Estimates, from a fitted model

# ML-estimated Debye θ [K]; ML-estimated hardness [GPa]
Dy3Sn3Pd7, 227, 3.25
MnV3Fe, 489, 7.7
AgRh2Se3.5Te0.5, 180, 2.73
Al2CoCu, 524, 6.7
LuV6In6, 338, 4.31
Na2LaMoO6, 360, 3.70
Ag5Se3, 164, 0.384
InPd2Pt, 255, 2.59
BaSr4B2O8, 345, 5.2
CoAs0.1Sb2.9, 309, 5.4
CeCuAs2, 269, 3.58
ScWSi, 381, 11.3
YEr3Al6SbPt16, 266, 5.9
InAg5Sb, 180, 1.96
Y0.73La0.27, 200, 0.53
PtAu4Cd2, 185, 2.38